Neural-network predictions for real and hypothetical materials (not calculations)

ML-r2SCAN run on Li2BiWO4(PO4) (Ibca) finished: effective mass of holes = 2.59 m_0
ML-r2SCAN+U+rVV10 run on monoclinic MnCaTlCl₅ (C2/c) finished: effective mass of holes = 4.7 m_0
ML-r2SCAN+rVV10 run on cubic ScRbCs₂Cl₆ (Fm3̄m) finished: effective mass of holes = 3.22 m_0
ML-r2SCAN run on orthorhombic NaRb₂AsO₄ (Cmc2₁) finished: effective mass of holes = 11.8 m_0
ML-r2SCAN run on trigonal Gd₃O₄ (P3̄1m) finished: effective mass of holes = 2.15 m_0
ML-r2SCAN+rVV10 run on monoclinic NpCaBa₂S₆ (P2₁/c) finished: effective mass of holes = 4.4 m_0
ML-r2SCAN+rVV10 run on C36H30Cl6Te3 (R-3) finished: effective mass of holes = 5.9 m_0
ML-r2SCAN run on BaMg2Ti2O7 (Imm2) finished: effective mass of holes = 2.03 m_0